Surrogate-model predictions (not calculations)

compound & space group & case & theory & remark & transition level above valence band (+1/0) [eV] \\
\hline
Au2F8Sr & #13 & F self-interstitial & ML-HSE & further charges may be stable & 1.02 \\